Machine-learning estimates, not calculations

bcc Nb, Br_Nb–V_Nb pair; ML-estimated r2SCAN; migration barrier: 1.16 eV